RbCeTeS [R3m, no. 160] by ML-r²SCAN+rVV10 -> mean electron mass 20.3 electron masses